# ML estimates for possibly hypothetical materials (not calculations)

| Formula | Space group | Case | Method | Remark | Result |
|---|---|---|---|---|---|
| Co$_{4}$Lu$_{3}$ | #148 | (11$\bar{2}$0) facet | ML-r2SCAN+rVV10 | - | work function 3.40 eV |
| amorphous Te-Se-Si-Ge-Sb (25 at.% Se, 13 at.% Si, 9 at.% Ge and 9 at.% Sb, balance Te) | - | - | ML-r2SCAN+D3 | a learned potential made the glass | formation energy E$_{f}$ -0.09 eV/atom |